Estimates, from a fitted model

For each compound: ML-estimated volume per atom [Å³]; ML-estimated formation enthalpy [eV/atom]; ML-estimated rigidity modulus [GPa]
Cd4As2O3 18.03 -0.89 25.1
NaAlSe2O6 (space group P63mc) 12.69 -1.80 35.7
KSn2As3O12 14.53 -1.71 34.8
CsVH3C6F5 13.77 -1.17 7.8
Ba2Eu 56.7 -0.07 6.0
Rb4Nb8SiP4O34 14.51 -2.74 47.4
HfCuO2 13.09 -2.57 58
ZrN3O7 13.45 -1.01 15.4